Estimates, from a fitted model

# ML-estimated formation enthalpy [eV per atom]; ML-estimated bulk modulus [gigapascals]; ML-estimated atomic volume Ω [Å^3]
NaSbO2F2 (space group Pca2_1) | -2.24 65 12.85
HfRh2O5 | -1.99 222 11.05
RbSn4P3O12 (space group R3c) | -2.12 19.9 17.04
Gd4BHf2Br3 | -1.18 58 24.8
indium monoxide | -1.59 93 17.51
TbSBr (space group Pmmn) | -2.29 26.8 29.1
IrSn3 | -0.30 108 21.8
K2B29 | -0.12 163 8.52